Machine-learning estimates for real and hypothetical materials (not first-principles results).

crystal	symmetry	functional	hole effective mass [mₑ]
La3YGa7Rh9O30	R3c	ML-r²SCAN	6.0